ML estimates for known or invented materials.

Calculations on Cd vacancy diffusion in CdTe (P6$_3$mc, no. 186) (ion charge: 2, path: the easiest) with ML-r2SCAN+rVV10 on a learned potential's paths yield a migration barrier of 0.9 eV.
Calculations on Ca vacancy diffusion in CaSiOSe$_2$ (P2$_1$2$_1$2$_1$, no. 19) (ion charge: 2, path: the easiest) with ML-r2SCAN on a learned potential's paths yield a migration barrier of 0.8 eV.
Calculations on a NiGe$_2$O$_5$(1 0 0) slab (P$\bar{1}$, no. 2) (from the bulk band edges) with ML-DFT-r2SCAN yield an ionization energy of 7.4 eV.
Calculations on a Ca$_2$SiS$_4$(1 2 1) slab (Pnma, no. 62) (from the bulk band edges) with ML-DFT-r2SCAN yield an ionization energy of 6.5 eV.
Calculations on Te-site F (FTe) in RuSbTe (P2$_1$/c, no. 14) with ML-DFT-HSE06 (remark: further charges may be stable) yield a (+1/0) defect level above the top of the valence band of 0.3 eV.
With ML-DFT-HSE06, we obtain for Tl13SbAs7P7 (R3) a predicted energy gap of 0.1 eV.
Calculations on an isolated Co solute atom in Ag (P6$_3$/mmc, no. 194) with ML-DFT-r2SCAN yield an impurity solution energy relative to its pure element of 1.2 eV.
With ML-r2SCAN+rVV10 with HSE06 band edges, we obtain for SrH$_2$ (100) [Pnma] on top of MgMoN$_2$ (10$\bar{1}$0) [P6$_3$/mmc] a valence band offset E$_v$(SrH$_2$) − E$_v$(MgMoN$_2$) of -2.9 eV.
With ML-DFT-r2SCAN, we obtain for an Ir$_2$FeGa(1 1 0) slab (Fm$\bar{3}$m, no. 225) a surface energy per unit area of 1.9 J m⁻².
With ML-r2SCAN+rVV10, we obtain for 69Nb$_2$O$_5$-31Al$_2$O$_3$ glass (mol%) (remark: a learned potential made the glass) a density of 4.0 g/cm3.
Calculations on AuBr$_7$ (P$\bar{1}$, no. 2) with ML-r2SCAN+rVV10 yield a m$_h$* of 2.2 m0.
With ML-r2SCAN, quasi-harmonic to first order, we obtain for Cu$_2$Mg$_2$O$_3$ (Cmm2, no. 35) a direction-averaged linear expansion coefficient α$_L$(300 K) computed with the r2SCAN functional of 8 ppm/K.
Calculations on Mg$_9$Rh$_2$Se$_{14}$ (C2/m, no. 12) with ML-r2SCAN+rVV10 yield a bulk modulus of 65 GPa.
With ML-HSE06 on a learned potential's paths, we obtain for F vacancy diffusion in NH$_4$Cd$_2$ClF$_4$ (Pmmn, no. 59) (ion charge: -1, path: the easiest) a migration barrier of 0.5 eV.
Calculations on In$_{29}$Se$_{71}$ glass with ML-r2SCAN+rVV10 (remark: a learned potential made the glass) yield an energy of formation ΔE$_f$ of -0.4 eV per atom.
With ML-DFT-r2SCAN, we obtain for Ca6Sc4Mg19 (P4/mbm) a predicted energy gap of 0.0 eV.